Formula  Symmetry  Theory  Dimensionless Fröhlich hole–phonon coupling constant
Ga2O2Se  I41md, No. 109  ML-r2SCAN+rVV10 and r2SCAN  2.48
ordered CdSSe3  P42nm, No. 102  ML-r2SCAN+rVV10 and r2SCAN  1.51
ordered BaSr0.8Ca1.2As2  P21/m, No. 11  ML-r2SCAN+rVV10 and r2SCAN  2.04
HgO5Sr4  C2/m, No. 12  ML-DFT-r2SCAN  5.1
KCd2Br5  I4/mcm  ML-r2SCAN+rVV10 and r2SCAN  7.4
Cd4Ho6O13  I-43m, No. 217  ML-DFT-r2SCAN  5.0
Mn2AlTe3  C2/m  ML-r2SCAN+rVV10 and r2SCAN  0.84
dysprosium(III) oxide  Ia-3, No. 206  ML-DFT-r2SCAN  5.5
BaGeNa2O4  Pc, No. 7  ML-DFT-r2SCAN  9.9
Al10Ba3O20Si  C2/m, No. 12  ML-DFT-r2SCAN  9.0
BaCaBiSbO6  R3  ML-DFT-r2SCAN  4.1
lithium hydrogen difluoride  R-3m, No. 166  ML-DFT-r2SCAN  9.9